Estimated by a model fitted to DFT

At the ML-r2SCAN+rVV10 level, Tl(0001) [P6_3/mmc] on an YSi(010) [Cmcm] substrate shows a work of separation of 1.3 J m-2.